These calculated values have been blurred a little, so none is exact

Q: What does approximate HSE06 give for a nearest-neighbor pair of a Ge_La substitution and substitutional Al on the La sublattice in A-type La2O3?
A: The -1/-3 thermodynamic level (from VBM) is 4.33 eV.

Q: What does approximate HSE06 give for Al replacing a Ti atom paired with Na at a Sr site in tetragonal SrTiO3 in I4/mcm (remark: sensitive to the host's soft mode; the perfect host can distort, which the reference lacks; the host may rearrange around Al_Ti–Na_Sr(0))?
A: The charge transition level (0/-2) below the conduction band minimum is 2.79 eV.

Task: estimate the approximate r2SCAN result for interstitial Sn atoms in charge state 0 in HfO2 in Pca21 (polar orthorhombic).
Answer: diffusion barrier (along [1 0 0]) 1.08 eV

Q: What does approximate HSE06 give for interstitial H next to interstitial H in bulk hexagonal BN (remark: H_i–H_i(+2) is lower with its parts further apart)?
A: The association energy for H_i(+1) + H_i(+1) → H_i–H_i(+2) is -0.98 eV.

Q: What does approximate HSE06 give for Fe on the Ga sublattice and substitutional Si on the Ga site side by side in wurtzite GaN?
A: The binding energy with pair and constituents neutral is 0.39 eV.

Task: estimate the approximate r2SCAN result for Cr on interstitial sites carrying total charge 0 in BeO (wurtzite, unpaired electrons: 4).
Answer: migration barrier (in all three dimensions) 2.33 eV

Q: What does approximate HSE06 give for Si at a site normally held by Zr paired with one Y atom in place of a host Zr atom at nearest-neighbour distance in monoclinic ZrO2?
A: The 0/-1 ionization level above the VBM is 0.68 eV.

Q: What does approximate HSE06 give for nitrogen substituting for selenium paired with niobium at a tungsten site in bulk 2H-WSe2?
A: The transition level above valence band (-1/-2) is 0.34 eV.

Task: estimate the approximate HSE06 result for the Cl_O-N_O complex in alpha-Al2O3.
Answer: defect-pair binding energy for Cl_O(+1) + N_O(-1) → Cl_O–N_O(0) 0.43 eV

Q: What does approximate HSE06 give for Ga occupying one As site immediately neighbouring a single O atom replacing As in zinc-blende GaAs in F-43m?
A: The binding energy (positive if they attract) (Fermi level at the valence band's top) is 0.01 eV.

Task: estimate the approximate HSE06 result for interstitial Mo in charge state +2 in InGaAs2 in P-4m2 (ordered zinc-blende, unpaired electrons: 2) (remark: The search reached its limit of time before it had tried every likely hop, so a lower path is likelier than usual; If the spin changes on the way, to 4 unpaired electrons, the barrier in r2SCAN could be as low as 0.62 eV; If the spin changes on the way, to 4 unpaired electrons, the barrier in HSE06 could be as low as 0.62 eV).
Answer: hopping barrier for long-range diffusion (within the (0 0 1) plane) 1.14 eV

Task: estimate the approximate HSE06 result for Cl substituting for Te paired with P at a Te site in zinc-blende CdTe (remark: the host may rearrange around Cl_Te–P_Te(+2)).
Answer: E(+2/0) − E_VBM 0.52 eV